Learned estimates of DFT results for known or invented materials.

thallium hexafluorosilicate in No. 164 by ML-r2SCAN => m_h* 2.7 m0